ML estimates for real and hypothetical materials

WCoNi2(112) (I4/mmm, No. 139) was studied in ML-r2SCAN, where its work function equals 5.1 eV.

Within ML-r2SCAN+rVV10, monolayer PtS2 on VSe2 is found to have a unrelaxed work of separation of 0.3 J/m².

Sr15PbZr4Ti12O48 (R3m, No. 160) was studied in ML-HSE06, where its energy of formation equals -3.2 eV per atom.

Within ML-r2SCAN, GeSi7C8 (F-43m) (temperature: 300) is found to have a mean lattice thermal conductivity with one isotope of each element at 300 K by the Boltzmann equation in r2SCAN of 265 W/(m K).